Rough figures, taken from calculations and perturbed at random

silicon-I, complex formed by substitutional C and N in an interstitial position; approximate HSE06; (0/1-) charge transition level above the VBM: 0.76 eV
hexagonal lanthana in P$\bar{3}$m1, no. 164, complex formed by Sr substituting for La and Y substituting for La; approximate HSE06 (remark: the host may rearrange around Sr_La–Y_La(+1)); (1+/0) charge transition level above the VBM: 0.77 eV
HZO in Pc, no. 7, complex formed by Ta substituting for Hf and Y substituting for Hf, alloy in an ordered configuration; approximate HSE06 (remark: some electrons of Ta_Hf–Y_Hf(-4) may be the host's own); (1-/4-) charge transition level above the VBM: 5.71 eV
monoclinic zirconium dioxide, complex formed by Ga substituting for Zr and Mg substituting for Zr; approximate HSE06 (remark: the host may rearrange around Ga_Zr–Mg_Zr(0); the host may rearrange around Ga_Zr–Mg_Zr(-1)); (0/1-) charge transition level above the VBM: 0.8 eV